According to ML-r2SCAN meta-GGA, Cs3Rb3Gd6Pu2O16 (R-3m) has a conduction-band density-of-states effective mass of 7.6 m₀.
According to ML-r2SCAN meta-GGA, K2SO3 (potassium sulphite) (P-3) has a conduction-band density-of-states effective mass of 3.1 m₀.